According to ML-r2SCAN, the (10-10) trigonal HoAgPb surface [P3] has a WF of 3.91 eV.
According to ML-r2SCAN, the (100) orthorhombic Ti6Co2Ni surface [Pnnm] has a WF of 3.78 eV.
According to ML-r2SCAN, the (112) tetragonal NdNi2Al2 surface [I4/mmm] has a WF of 3.92 eV.
At the ML-r2SCAN level, the (001) orthorhombic Sc3PPt surface [Cmcm] shows a WF of 3.33 eV.